Values estimated by a neural network for materials that may not exist (not calculations)

Niobium on the tin site (NbSn) in MgSnAs<sub>2</sub> (I-42d) (under the most favorable growth conditions for the defect) was studied in ML-r2SCAN+rVV10 with HSE06 band edges (remark: further charges may be stable), where its charge-state 0 formation energy (E<sub>F</sub> at the VB maximum) equals 2.3 eV. Within ML-r2SCAN with HSE06 band edges, Zr on Y's site in YBO2Se (Cmc21) (in the growth that favours it most) (remark: further charges may be stable) is found to have a charge-state 0 formation energy (E<sub>F</sub> at the VB maximum) of 1.4 eV. Iron on the gallium site (FeGa) in LaGaO<sub>3</sub> (lanthanum gallate) (Pnma) (under the most favorable growth conditions for the defect) was studied in ML-r2SCAN with HSE06 band edges (remark: further charges may be stable), where its charge-state 0 formation energy (E<sub>F</sub> at the VB maximum) equals 0.2 eV. The fluorine self-interstitial (F<sub>i</sub>) in LaSF (lanthanum fluoride sulfide) (P6<sub>3</sub>/mmc) (under the most favorable growth conditions for the defect) was studied in ML-r2SCAN with HSE06 band edges (remark: further charges may be stable), where its charge-state 0 formation energy (E<sub>F</sub> at the VB maximum) equals 2.7 eV. Oxygen on the phosphorus site (OP) in Sr<sub>5</sub>P<sub>8</sub> (C2/m) (under the most favorable growth conditions for the defect) was studied in ML-r2SCAN+rVV10 with HSE06 band edges (remark: further charges may be stable), where its charge-state 0 formation energy (E<sub>F</sub> at the VB maximum) equals 1.9 eV. Within ML-r2SCAN with HSE06 band edges, nitrogen on the tungsten site (NW) in ordered ZnW<sub>0.5</sub>Mo<sub>0.5</sub>N<sub>2</sub> (P-6m2) (under the most favorable growth conditions for the defect) (remark: further charges may be stable) is found to have a charge-state 0 formation energy (E<sub>F</sub> at the VB maximum) of 6.3 eV. Nitrogen on the sulfur site (NS) in Li<sub>7</sub>PS<sub>6</sub> (P2<sub>1</sub>3) (under the most favorable growth conditions for the defect) was studied in ML-r2SCAN with HSE06 band edges (remark: further charges may be stable), where its charge-state 0 formation energy (E<sub>F</sub> at the VB maximum) equals 2.9 eV. A vacant tungsten site (VW) in WSeS (tungsten sulfoselenide) (P-3m1) (under the most favorable growth conditions for the defect) was studied in ML-r2SCAN+rVV10 with HSE06 band edges (remark: further charges may be stable), where its charge-state 0 formation energy (E<sub>F</sub> at the VB maximum) equals 4.1 eV.